HfNbC (P4/mbm) by ML-vdW-DF-cx → estimated band gap 0.00 eV
Mg8Ga8Cu6Pt13 (Pmm2) by ML-r2SCAN → estimated band gap 0.00 eV
hexagonal Ir$_{10}$Sn$_{3}$Th$_{4}$Na$_{8}$C$_{8}$ (P$\bar{6}$m2) by ML-r2SCAN → estimated band gap 0.00 eV
tetragonal RuVTa (I4mm) by ML-r2SCAN → estimated band gap 0.00 eV
monoclinic Cu$_{6}$Li$_{2}$Pd$_{3}$ (C2/m) by ML-r2SCAN → estimated band gap 0.00 eV
tetragonal AuCo$_{4}$Ba$_{2}$Ge$_{3}$ (P$\bar{4}$m2) by ML-r2SCAN → estimated band gap 0.00 eV
orthorhombic Mn$_{8}$Te$_{7}$Se$_{4}$S (Cmmm) by ML-r2SCAN+rVV10 → estimated band gap 0.00 eV
tetragonal ZnRhKH$_{6}$ (P$\bar{4}$m2) by ML-r2SCAN → estimated band gap 2.47 eV
orthorhombic TiCrInO$_{6}$ (P222$_{1}$) by ML-r2SCAN+U → estimated band gap 0.39 eV
orthorhombic SrHf$_{3}$As (Cmcm) by ML-r2SCAN → estimated band gap 0.00 eV
tetragonal Pa$_{3}$CeC$_{4}$ (P4/mmm) by ML-r2SCAN+rVV10 → estimated band gap 0.00 eV
tetragonal RuTa$_{2}$Si$_{2}$ (P4/mbm) by ML-r2SCAN → estimated band gap 0.00 eV
monoclinic ZrSc$_{2}$ (C2/c) by ML-r2SCAN → estimated band gap 0.00 eV
orthorhombic NiMg$_{6}$CaO$_{8}$ (Fdd2) by ML-r2SCAN+U → estimated band gap 3.61 eV
K4Na2FeSi8 (P-421c) by ML-r2SCAN → estimated band gap 0.89 eV
orthorhombic V$_{3}$NbMn$_{2}$Si$_{6}$ (Imma) by ML-r2SCAN → estimated band gap 0.00 eV